| Crystal | Symmetry | Theory | Bare Drude plasma energy [eV] |
|---|---|---|---|
| AuSnSe | Pca21 | ML-r²SCAN+rVV10 | 3.3 |
| trigonal Ba-Sc-Pt-Ga compound BaScPt2Ga2 | P-3m1 | ML-r²SCAN | 4.3 |
| hexagonal Mg-Ir-Ag compound Mg2IrAg | P63/mmc | ML-r²SCAN | 5.5 |
| Ti4CuSi4 | C2/m | ML-r²SCAN | 3.0 |
| orthorhombic hafnium tin iridium nitride (Hf2SnIr2N2) | Pmmn | ML-r²SCAN+rVV10 | 3.4 |
| hexagonal lanthanum palladium silicide (La2Pd6Si3) | P-62m | ML-r²SCAN | 3.2 |
| Ta2V3Pt | P63/mmc | ML-r²SCAN | 3.2 |
| Ca2PdPt3Au4 | P-4m2 | ML-r²SCAN | 4.1 |
| Ta2Fe3Si | P63/mmc | ML-r²SCAN | 2.4 |
| Cu15AgGa4 | P4/mmm | ML-r²SCAN | 7.9 |
| monoclinic Ta5Al3V4W6Au | Pc | ML-r²SCAN | 2.8 |
| orthorhombic zirconium zinc boride (Zr2ZnB2) | Cmmm | ML-r²SCAN | 3.8 |